Neural-network predictions for known or invented materials:

When SbPS3 (Pnma) is calculated with ML-r²SCAN+SOC, the r²SCAN energy gap with spin-orbit interaction is 1.28 eV.
We ran ML-r²SCAN+SOC on Ca4N2HI (R-3m) and found that its r²SCAN energy gap with spin-orbit interaction is 2.54 eV.
When Fr2AuI5 (I4mm) is calculated with ML-r²SCAN+SOC, the r²SCAN energy gap with spin-orbit interaction is 0.59 eV.
When (C12H14O2)Br2 (P-1) is calculated with ML-r²SCAN+SOC, the r²SCAN energy gap with spin-orbit interaction is 3.58 eV.
We ran ML-r²SCAN+SOC on TlNiF5 (Imma) and found that its r²SCAN energy gap with spin-orbit interaction is 1.17 eV.
When GaFCl (C2/m) is calculated with ML-r²SCAN+SOC, the r²SCAN energy gap with spin-orbit interaction is 3.59 eV.
We ran ML-r²SCAN+SOC on Na2Al2ZnAs4S9 (P-1) and found that its r²SCAN energy gap with spin-orbit interaction is 1.94 eV.
When KBe4AsP2 (R-3m) is calculated with ML-r²SCAN+SOC, the r²SCAN energy gap with spin-orbit interaction is 1.02 eV.
We ran ML-r²SCAN+SOC on SrBi6O4(PO4)4 (P-1) and found that its r²SCAN energy gap with spin-orbit interaction is 3.61 eV.
We ran ML-r²SCAN+SOC on Li4ZrO4 (P4_2/mnm) and found that its r²SCAN energy gap with spin-orbit interaction is 5.05 eV.
We ran ML-r²SCAN+SOC on K3YAc2S6 (C2/m) and found that its r²SCAN energy gap with spin-orbit interaction is 3.07 eV.
When KSrNb2O6F (Immm) is calculated with ML-r²SCAN+SOC, the r²SCAN energy gap with spin-orbit interaction is 2.46 eV.
We ran ML-r²SCAN+SOC on C7H7AgO3S (P21/c) and found that its r²SCAN energy gap with spin-orbit interaction is 3.34 eV.
When Zn6Hg4As3N2Cl5 (P-1) is calculated with ML-r²SCAN+SOC, the r²SCAN energy gap with spin-orbit interaction is 1.50 eV.
When GaAs3Se6 (Cmc21) is calculated with ML-r²SCAN+SOC, the r²SCAN energy gap with spin-orbit interaction is 1.16 eV.
We ran ML-r²SCAN+SOC on Y2H2TeS (P21) and found that its r²SCAN energy gap with spin-orbit interaction is 1.57 eV.
We ran ML-r²SCAN+SOC on Mg2NI (Pnma) and found that its r²SCAN energy gap with spin-orbit interaction is 3.02 eV.
We ran ML-r²SCAN+SOC on Cs3Y4Cu6O4I13 (Pmma) and found that its r²SCAN energy gap with spin-orbit interaction is 2.10 eV.
When MnAs2O6 (P4mm) is calculated with ML-r²SCAN+SOC, the r²SCAN energy gap with spin-orbit interaction is 0.54 eV.
We ran ML-r²SCAN+SOC on KNaSeCl6 (P312) and found that its r²SCAN energy gap with spin-orbit interaction is 2.96 eV.
We ran ML-r²SCAN+SOC on La24Tl7FeTe6O42 (P-1) and found that its r²SCAN energy gap with spin-orbit interaction is 1.22 eV.
We ran ML-r²SCAN+SOC on Cs3Ir2H9 (R-3c) and found that its r²SCAN energy gap with spin-orbit interaction is 2.59 eV.
We ran ML-r²SCAN+SOC on Cs2Sr(TeO3)2 (R-3m) and found that its r²SCAN energy gap with spin-orbit interaction is 4.10 eV.
When Ra4Te3Se (Pmmm) is calculated with ML-r²SCAN+SOC, the r²SCAN energy gap with spin-orbit interaction is 1.95 eV.